Estimated by a model fitted to DFT

Within surrogate r2SCAN+rVV10, P63/mmc Co(0001) on P21/m PbTi3O7(100) (remark: this method failed a lab check: work of separation) is found to have a W_sep of 0.86 J m-2.

the orthorhombic Ga(100)/orthorhombic Fe₃C(010) interface was studied in surrogate r2SCAN+rVV10, where its W_sep equals 3.16 J m-2.

the tetragonal Hf₃Te₂(001)/cubic Co(111) interface was studied in surrogate r2SCAN+rVV10, where its W_sep equals 1.01 J m-2.

P2/c ScNbO4(110) on Fm-3m LiCl(100) was studied in surrogate r2SCAN+rVV10, where its W_sep equals 0.41 J m-2.

Within surrogate r2SCAN+rVV10, I-42d CuGaSe2(110) on R3c BiFeO3(11-20) is found to have a W_sep of 1.22 J m-2.

the cubic Al(110)/cubic SrTiO₃(100) interface was studied in surrogate r2SCAN+rVV10 (remark: this method failed a lab check: work of separation), where its W_sep equals 1.61 J m-2.

Within surrogate r2SCAN+rVV10, the cubic Ta(110)/rhombohedral LiPb(01-12) interface is found to have a W_sep of 2.14 J m-2.

Fd-3m TiW(100) [bcc (100)] on Fm-3m Co2MnAl(100) was studied in surrogate r2SCAN+rVV10, where its W_sep equals 4.57 J m-2.

Within surrogate r2SCAN+rVV10, the cubic YRh₂(110)/tetragonal Nb₃B₂(110) interface is found to have a W_sep of 4.38 J m-2.

the trigonal MgBe₂N₂(10-11)/rhombohedral RhF₃(10-14) interface was studied in surrogate r2SCAN+rVV10, where its W_sep equals 2.21 J m-2.

Within surrogate r2SCAN+rVV10, the W(111) [Pm-3n]/hexagonal Tc(0001) interface is found to have a W_sep of 6.06 J m-2.

Fm-3m NaF(100) on I4/mmm SrO2(001) was studied in surrogate r2SCAN+rVV10, where its W_sep equals 0.35 J m-2.

the orthorhombic CuSe₂(101)/hexagonal Hf(0001) interface was studied in surrogate r2SCAN+rVV10, where its W_sep equals 4.18 J m-2.

Pm-3m FeNi3(100) on Fm-3m SrO(100) was studied in surrogate r2SCAN+rVV10 (remark: this method failed a lab check: work of separation), where its W_sep equals 1.2 J m-2.

Within surrogate r2SCAN+rVV10, the tetragonal SrGa₄(112)/cubic NiAl(110) interface is found to have a W_sep of 1.84 J m-2.

Within surrogate r2SCAN+rVV10, the hexagonal Mg(10-11)/cubic ZrOS(110) interface (remark: this method failed a lab check: work of separation) is found to have a W_sep of 1.14 J m-2.

Within surrogate r2SCAN+rVV10, P63/mmc VP(10-10) on Pm-3m TiTc(110) is found to have a W_sep of 4.04 J m-2.

P-6m2 LiPd(10-10) on P63/mmc WSe2(0001) was studied in surrogate r2SCAN+rVV10 (remark: this method failed a lab check: work of separation), where its W_sep equals 1.18 J m-2.

the cubic LaPt₂(100)/cubic Pd₁₃Te₃(100) interface was studied in surrogate r2SCAN+rVV10, where its W_sep equals 3.41 J m-2.

Within surrogate r2SCAN+rVV10, the cubic Co₂FeGa(100)/cubic Cr(110) interface is found to have a W_sep of 4.02 J m-2.

Pnma PtGe(001) on R-3 CaPtF6(11-20) was studied in surrogate r2SCAN+rVV10 (remark: this method failed a lab check: work of separation), where its W_sep equals 0.94 J m-2.

the rhombohedral Ni₃S₂(10-11)/cubic CsPbBr₃(110) interface was studied in surrogate r2SCAN+rVV10 (remark: this method failed a lab check: work of separation), where its W_sep equals 0.38 J m-2.

Within surrogate r2SCAN+rVV10, R-3 NiTiO3(0001) on R-3m Bi2Te3(0001) is found to have a W_sep of 0.55 J m-2.

the CrB-structured TaB(111)/TiN(001) interface was studied in surrogate r2SCAN+rVV10 (remark: this method has passed no lab check, and failed one on pairs that react), where its W_sep equals 2.4 J m-2.